Estimates, from a fitted model

For each compound: ML-estimated melting point [K]; ML-estimated ΔH_f [eV/atom]; ML-estimated bulk modulus [GPa]; ML-estimated volume per atom [Å³]; ML-estimated characteristic Debye temperature [K]
Ba0.79Sr0.21F2 1527, -4.19, 60, 18.86, 300
Rb2SeBr6 875, -1.03, 16.1, 32.4, 140
SePt 1503, -0.32, 104, 20.7, 190
In4Zn3Si3P9As 1294, -0.36, 78, 21.6, 360
Co2GeS4 1258, -0.52, 79, 16.78, 370
SrLi5HNF3 1095, -2.00, 51, 11.07, 540
LiLaTe2 1496, -1.54, 33.8, 30.8, 200
Ca2TiAg2WO8 1385, -2.40, 104, 13.12, 330
yttrium sesquitelluride 1798, -1.61, 39.1, 33.5, 210
Pd2In 1469, -0.58, 145, 16.10, 240
Ce2Te2NCl5 854, -1.79, 30.5, 27.7, 180
lithium rhodanide 554, -0.39, 14.8, 17.72, 250
BaPb2 1138, -0.55, 30.5, 36.2, 140
NaCFO 586, -1.81, 24.2, 12.94, 320
TaTi2 1874, -0.02, 124, 17.63, 200
HfHg3 1134, -0.14, 95, 20.6, 150